Approximate values from a learned model for possibly hypothetical materials (not calculations):

tetragonal Cd4Mg4Se3O5 in P4/n; ML-LAK; estimated band gap 1.66 eV